ML-r²SCAN predicts that ZrGaSbO6 (space group #102) (remark: without LO-TO splitting) has a highest zone-center phonon of 789 cm-1.